Q: What does ML-r2SCAN give for the Va_Ir^{×} defect in cadmium calcium iridium oxide (Cd2CaIrO6) [C2/m] (Ir-rich)?
A: The ΔEf is 7.96 eV.

Q: What does ML-r2SCAN give for a Co3Pt/ZrO2 gate stack, with 2 interfacial O atoms per nm² (remark: a learned potential made the glass; this method failed a lab check)?
A: The effective work function of the metal on the dielectric is 4.77 eV.

Task: estimate the ML-PBEsol result for Al3Ge4Pt2Sn4Sr2 [Immm].
Answer: G 32.2 GPa

Task: estimate the ML-HSE06 result for iron aluminum fluoride (Fe5Al3F14) [Cccm].
Answer: electronic dielectric constant 2.38